These calculated values have been blurred a little, so none is exact.

For vacancy-assisted diffusion of substitutional Sc on Ti sites in anatase titania (No. 141, charge state -5) (remark: The guest and the vacancy have formal charges of one sign, so they may repel, and be kept together only by the definition), the (1 0 -1) in-plane migration barrier at the approximate HSE06 level of theory is about 2.8 eV.
Checked the approximate HSE06 three-dimensional migration energy for Na_i diffusion in zinc-blende boron arsenide (No. 216, charge state +1) and got 2.09 eV.
At the approximate HSE06 level, the three-dimensional migration energy for vacancy-assisted diffusion of substitutional S on O sites in zircon-type hafnium orthosilicate (No. 141, charge state 0) (remark: At the highest saddle the closed shell isn't the lowest electronic state) is about 4.43 eV.
Here the (0 0 1) in-plane migration barrier for Ge_i diffusion in bulk 2H-molybdenum disulphide (No. 194, charge state +2) (remark: r2SCAN's barrier changed by -0.16 eV from the smaller supercell to the larger, so it may not be converged in the cell's size) is given by approximate r2SCAN as 1.05 eV.
The short answer is that the approximate r2SCAN three-dimensional migration energy for Co migration by the interstitial mechanism in BN (F-43m, zinc-blende, charge +1, unpaired electrons: 2) is about 1.7 eV.
Within approximate r2SCAN, the [0 0 1] migration barrier for P migration by the interstitial mechanism in Si2N2O (Cmc21, orthorhombic, charge -1) comes to 1.84 eV.
Turning to Al migration by the interstitial mechanism in InP (F-43m, zinc-blende, charge +1), the approximate r2SCAN three-dimensional migration energy amounts to about 0.52 eV.
The entry for Sb_i diffusion in rutile stannic oxide (No. 136, charge state +3) records the approximate r2SCAN [1 -1 0] migration barrier as 1.5 eV.
In this work, the three-dimensional migration energy for Si_i diffusion in bixbyite yttria (No. 206, charge state +4) at the approximate r2SCAN level is 2.63 eV.
In the approximate HSE06 description of vacancy-assisted diffusion of substitutional C on O sites in anatase titania (No. 141, charge state 0), the [0 1 0] migration barrier is about 1.97 eV.
Based on approximate HSE06, the [0 1 0] migration barrier for Pd_i diffusion in orthorhombic yttrium trifluoride (No. 62, charge state 0) is estimated at 0.50 eV.
The table lists the approximate r2SCAN three-dimensional migration energy for Li_i diffusion in zinc-blende cadmium telluride (No. 216, charge state +1) as about 0.1 eV.
The [1 0 0] migration barrier obtained with approximate HSE06 for Si migration by the interstitial mechanism in HfZrO4 (Pc, ordered ferroelectric, charge +4) is about 1.7 eV.
